Estimated by a model fitted to DFT

## NbGa$_3$ (101)/YNi$_2$ (110)
ML-predicted r²SCAN+rVV10 results
work per unit area to separate the interface into two free surfaces: 3.74 J/m2

## Fm-3m Pb(110) on I41/amd Sn(100)
ML-predicted r²SCAN+rVV10 results
work per unit area to separate the interface into two free surfaces: 0.85 J/m2

## cubic C (111)/SrMg$_2$As$_2$ (0001)
ML-predicted r²SCAN+rVV10 results
work per unit area to separate the interface into two free surfaces: 1.94 J/m2

## Cu$_3$Au (111)/GaN (11−20)
ML-predicted r²SCAN+rVV10 results
remark: this method failed its lab check
reversible work per unit area to separate the interface into two free surfaces: 1.61 J/m2

## P63/mmc Lu(0001) on P6/mmm YSi2(11-20)
ML-predicted r²SCAN+rVV10 results
work per unit area to separate the interface into two free surfaces: 2.47 J/m2

## CuAl (001)/SrTiN$_2$ (001)
ML-predicted r²SCAN+rVV10 results
remark: this method failed a lab check: work of separation
work per unit area to separate the interface into two free surfaces: 1.26 J/m2

## YbPd (110)/Ag (100)
ML-predicted r²SCAN+rVV10 results
work per unit area to separate the interface into two free surfaces: 2.29 J/m2

## Al (111)/YB-terminated YB$_2$ (11−21)
ML-predicted r²SCAN+rVV10 results
remark: this method has passed no lab check, and failed one on pairs that react
reversible work per unit area to separate the interface into two free surfaces: 2.28 J/m2